Rough figures, taken from calculations and perturbed at random

Formula & Symmetry & Case & Theory & Remark & Result \\
\hline
3C-SiC & F-43m & vanadium (V, which isn't a vacancy) on Si's site & approximate HSE06 & - & charge-state transition level (0/−1) under the CBM 0.16 eV \\
HfO2 & Pca21 & lanthanum in place of one hafnium atom next to scandium in place of one hafnium atom & approximate HSE06 & the host may rearrange around La_Hf–Sc_Hf(+1); the host may rearrange around La_Hf–Sc_Hf(0) & depth of the +1/0 level below the CBM 5.54 eV \\
α-Al2O3 & - & Y at a site normally held by Al adjacent to a single Ca atom replacing Al & approximate HSE06 & - & +2/+1 level below the conduction band minimum 8.27 eV \\
CaF2 & Fm-3m & nearest-neighbor pair of a vacant F site and a La_Ca substitution & approximate HSE06 & La_Ca–v_F(+2) is lower with its parts further apart & CBM-referenced depth of ε(+2/+1) 2.58 eV \\
β-Si3N4 & - & Mg_Si-Mg_Si complex & approximate HSE06 & Mg_Si–Mg_Si(-4) may not be converged & transition level below conduction band (-3/-4) 2.21 eV \\